Estimates, from a fitted model

For each compound: ML-estimated formation enthalpy [eV/atom]; ML-estimated volume per atom [Å³]; ML-estimated Young's modulus [gigapascals]
Mn5Nb2 [C2/c]: -0.14, 13.60, 219
HfAl2.5Zn0.5: -0.43, 16.93, 191
CuPH3O5: -1.55, 9.58, 66
CsC3: 0.11, 24.5, 22.7
Te54Ir17: -0.33, 24.9, 133
Mg0.6Zn0.4O: -2.59, 9.63, 248
Cr2SnO4: -2.06, 11.92, 148
Rb4TeO5: -1.68, 19.25, 51
Ag8SiSe6: -0.23, 21.9, 33.9
Ca2MgGe2O7: -2.73, 13.57, 65
CdAg2O2: -0.62, 14.94, 57
Zn(IO4)2 [P-3m1]: -0.44, 14.43, 55
AlClS: -1.59, 22.9, 32.1
K2Ge3: -0.23, 29.7, 32.5
Co2Se3 [C2/m]: -0.37, 16.49, 114
Pd3Se: -0.19, 15.75, 91
ScCr0.99In0.01Ba0.05O2 [R-3m]: -2.78, 11.61, 190
Na5In3F14: -2.90, 13.14, 55
Ca2Ru7: 0.04, 16.61, 167
Ca2Ag3H2Cl5: -1.33, 20.2, 33.0
Gd5Ru4: -0.29, 22.1, 86
RbCe2BrO6: -2.57, 17.45, 77
CuGe2: 0.02, 16.94, 104
Al2FeIr2Pd: -0.64, 13.81, 222
LaMn2O4: -2.69, 12.35, 151
BH3N2: -0.50, 8.56, 32.0
SmFeS3: -1.48, 19.40, 96
Br6C6: 0.10, 21.3, 16.2
LiTlTe2: -0.52, 30.5, 23.3
Ca2CrCoO6: -2.40, 11.62, 131
KYGa4: -0.44, 23.2, 72
VAuS4: -0.50, 21.2, 42.4